- LuNbO4 (No. 13): ML-r2SCANh, of the electrons alone, at long wavelengths optical anisotropy Δn 0.103
- CdZn2GaTe4 (No. 121): ML-r2SCAN, of the electrons alone, at long wavelengths optical anisotropy Δn 0.029
- Sr4In4Ag4S3O9 (No. 2): ML-r2SCAN and r2SCAN+rVV10 optical anisotropy Δn 0.063
- Sr2CaBi2 (Cmc21): ML-r2SCAN and r2SCAN+rVV10 optical anisotropy Δn 0.045